A fitted model's guesses for materials that may not exist:

Task: estimate the ML-DFT-r2SCAN result for K₂PuCl₆ [P3̄m1, trigonal].
Answer: mean lattice thermal conductivity with one isotope of each element at 300 K by the Boltzmann equation in r2SCAN 0.48 W/(m K)

Q: What does ML-DFT-r2SCAN give for FeRh₄Al₃ [P4/mmm, tetragonal]?
A: The plasma frequency is 3.64 eV.

Task: estimate the ML-DFT-r2SCAN result for Ti₂SiN₄ [Pnma, orthorhombic].
Answer: formation energy -1.47 eV/atom

Q: What does ML-r²SCAN, quasi-harmonic to first order give for ScNbN₂ [P4/mmm, tetragonal]?
A: The mean linear thermal expansion at 300 K by r2SCAN is 7.6 10⁻⁶/K.